# Estimates from a network trained on simulations for real and hypothetical materials (not calculations)

Task: estimate the ML-DFT (r2SCAN) result for SnAuCuMg (F$\bar{4}$3m).
Answer: crystal density 9.5 g cm⁻³